Estimated by a model fitted to DFT

We ran ML-r2SCAN+rVV10 on scandium monosilicide (111) deposited on actinium(110) and found that its work of separation is 1.49 J/m².

When BaCu2Se2(101) deposited on gallium germanium telluride (0001) is calculated with ML-r2SCAN+rVV10, the work of separation is 0.3 J/m².

When YCo5(11-21) deposited on molybdenum(100) is calculated with ML-r2SCAN+rVV10, the work of separation is 4.58 J/m².

When actinium dihydride (111) deposited on dysprosium dihydride (111) is calculated with ML-r2SCAN+rVV10, the work of separation is 0.93 J/m².

We ran ML-r2SCAN+rVV10 on Pd3Sn(110) deposited on lanthanum oxyfluoride (001) (remark: this method failed a lab check: work of separation) and found that its work of separation is 0.76 J/m².

When Ca4Sb2O(001) deposited on magnesium sulfide (100) is calculated with ML-r2SCAN+rVV10, the work of separation is 0.39 J/m².

When nickel disilicide (111) deposited on TmIn3(100) is calculated with ML-r2SCAN+rVV10, the work of separation is 2.09 J/m².

We ran ML-r2SCAN+rVV10 on P63/mmc Er(0001) on I-42d ZnCN2(110) (remark: this method failed a lab check: work of separation) and found that its work of separation is 2.04 J/m².

When the bismuth(0001)/nickel germanide (111) interface is calculated with ML-r2SCAN+rVV10 (remark: this method has passed no lab check, and failed one on pairs that react), the work of separation is 0.85 J/m².

When PrMg(100) deposited on potassium magnesium fluoride (100) is calculated with ML-r2SCAN+rVV10 (remark: this method failed a lab check: work of separation), the work of separation is 1.31 J/m².

We ran ML-r2SCAN+rVV10 on niobium(110) deposited on cubic lanthanum oxide (110) (remark: this method failed a lab check: work of separation) and found that its work of separation is 1.37 J/m².

We ran ML-r2SCAN+rVV10 on Cmcm CaAg(010) on Pm-3m SrTiO3(100) (remark: this method failed a lab check: work of separation) and found that its work of separation is 2.04 J/m².

When Bi(0001) on YF3(010) (β-YF3 structure) is calculated with ML-r2SCAN+rVV10 (remark: this method failed a lab check: a work of adhesion's change between two substrates), the work of separation is 0.21 J/m².

We ran ML-r2SCAN+rVV10 on Pnma FeB(210) on Fm-3m Rh(100) and found that its work of separation is 4.58 J/m².

We ran ML-r2SCAN+rVV10 on Pm(0001) deposited on RbLuSe2(11-20) (remark: this method failed a lab check: work of separation) and found that its work of separation is 1.21 J/m².

When nickel carbide (01-12) deposited on tetragonal molybdenum dioxide (101) is calculated with ML-r2SCAN+rVV10, the work of separation is 2.43 J/m².

When cesium hydride (110) deposited on cubic zirconia(110) is calculated with ML-r2SCAN+rVV10, the work of separation is 1.1 J/m².

We ran ML-r2SCAN+rVV10 on niobium diarsenide (001) deposited on disilicon dinitride oxide (110) (remark: this method failed a lab check: work of separation) and found that its work of separation is 2.36 J/m².

When lead chlorofluoride (001) deposited on orthorhombic cesium lead bromide (010) is calculated with ML-r2SCAN+rVV10, the work of separation is 0.33 J/m².

When copper zinc germanium sulfide (001) deposited on sodium nitrate (10-11) is calculated with ML-r2SCAN+rVV10, the work of separation is 0.32 J/m².

We ran ML-r2SCAN+rVV10 on SrHg(110) deposited on copper scandium oxide (11-20) (remark: this method failed a lab check: work of separation) and found that its work of separation is 1.5 J/m².

When diplatinum silicide (100) deposited on lanthanum oxytelluride (103) is calculated with ML-r2SCAN+rVV10 (remark: this method failed a lab check: work of separation), the work of separation is 1.34 J/m².

When rhenium(0001) deposited on gallium arsenide (100) is calculated with ML-r2SCAN+rVV10 (remark: this method failed a lab check: work of separation), the work of separation is 2.87 J/m².

When Pm-3m Fe4N(110) on Pm-3m VTc(111) is calculated with ML-r2SCAN+rVV10, the work of separation is 5.24 J/m².